None of the values below was calculated or measured; each is a machine-learned estimate of what the named method would yield. Some random noise has been added.

Here the segregation energy (dopant energy at the best interface site minus that inside the semiconductor) for Sb at a site normally held by Ge sitting between the ErAs film and the Ge(110) surface (remark: an idealized interface) is given by ML-predicted r2SCAN as about -1.4 eV.
ML-predicted r2SCAN | substitutional P on the Si site sitting between the Rh₃Se₈ film and the Si(100) surface (remark: an idealized interface) | segregation energy (dopant energy at the best interface site minus that inside the semiconductor) | -1.19 eV
For a system consisting of the ScIr/Si(110) interface with Se substituting for Si (remark: an idealized interface), the ML-predicted r2SCAN segregation energy (dopant energy at the best interface site minus that inside the semiconductor) is -2.37 eV.
Note on a single Mn interstitial at the Si(100) face beneath a layer of RuZn₃ (relaxed from COD 7007706) (remark: an idealized interface): interface segregation energy (lowest-energy interface site minus semiconductor bulk site) with ML-predicted r2SCAN is -1.69 eV.
For In occupying one Si site sitting between the Tl film and the Si(100) surface (remark: an idealized interface), ML-predicted r2SCAN gives the dopant segregation energy as -1.58 eV.
System: As at a site normally held by Si at the interface between Y₂Au (relaxed from COD 2018284) and Si(100) (remark: an idealized interface); functional: ML-predicted r2SCAN; segregation energy: about -1.2 eV.
Result for an interstitial Cl atom at the plane of contact between Mo and Si(100) (remark: an idealized interface), ML-predicted r2SCAN level, dopant segregation energy (best interface site relative to the semiconductor interior, negative if the interface is preferred): about -2.96 eV.
Q: What is the ML-predicted r2SCAN segregation energy (energy change on moving the dopant from inside the semiconductor to its most stable interface site) for N at an interstitial site located at the Si(100)/amorphous Hf₀.₅Zr₀.₅O₁.₄₅N₀.₃₆ boundary (remark: an idealized interface; a learned potential made the glass)? A: -0.79 eV.
